formula & space group & functional & hole Frohlich coupling \\
\hline
BaAuSF & Cmme & ML-r2SCAN & 2.11 \\
ZnCdAg$_4$SnPbS$_8$ & P$\bar{1}$ & ML-r2SCAN & 1.02 \\
CuBSeTe & Cc & ML-r2SCAN & 0.111 \\
Ba$_2$Si$_5$N$_8$ & Cc & ML-r2SCAN & 3.4 \\